Surrogate-model predictions

| Crystal | Method | Remark | Ideal work of separation (W_sep) [J/m²] |
|---|---|---|---|
| R-3m Bi(0001) on Fm-3m NaF(100) | surrogate r2SCAN+rVV10 | this method failed a lab check: work of separation | 0.21 |
| Fm-3m ScS(100) on P42/mnm IrO2(110) | surrogate r2SCAN+rVV10 | - | 3.83 |
| LaRu2 (110) [Fd-3m]/ZrMo2 (110) [Fd-3m] | surrogate r2SCAN+rVV10 | - | 5.39 |
| LaRu2 (110) [Fd-3m]/Li3Sb (110) [Fm-3m] | surrogate r2SCAN+rVV10 | this method failed a lab check: work of separation | 1.9 |
| MnIr (110) [P4/mmm]/Zr5Si3 (10-10) [P63/mcm] | surrogate r2SCAN+rVV10 | - | 4.2 |
| BiTi8O7 (010) [Cmmm]/Mg (10-10) [P63/mmc] | surrogate r2SCAN+rVV10 | - | 1.28 |
| TiSe (10-10) [P63/mmc]/YB12 (100) [Fm-3m] | surrogate r2SCAN+rVV10 | - | 1.75 |
| CrB4 (101) [Pnnm]/PdS2 (001) [Pbca] | surrogate r2SCAN+rVV10 | this method failed a lab check: work of separation | 1.39 |